Machine-learning estimates for real and hypothetical materials (not simulated directly):

Calculations on NaPaTl2S5 (space group Imma, no. 74) (T/K = 300) with ML-r2SCAN+rVV10 yield a specific-heat-weighted anharmonic phonon linewidth in percent of frequency of 6.20. Calculations on Ru4SeS7 (space group P1, no. 1) (T/K = 300) with ML-r²SCAN yield a specific-heat-weighted anharmonic phonon linewidth in percent of frequency of 0.35. With ML-r2SCAN+rVV10, we obtain for C8H4FeN4NiPt4 (space group P42/mmc, no. 131) (T/K = 300) a specific-heat-weighted anharmonic phonon linewidth in percent of frequency of 3.66. Calculations on Sr20Pd3Se15O2 (space group P-1, no. 2) (T/K = 300) with ML-r²SCAN yield a specific-heat-weighted anharmonic phonon linewidth in percent of frequency of 1.82.